Formula & Symmetry & Functional & Clamped-ion permittivity ε_∞ computed with the r2SCAN functional \\
\hline
Tl3PoSe2Cl & Amm2 & ML-r²SCAN & 10.1 \\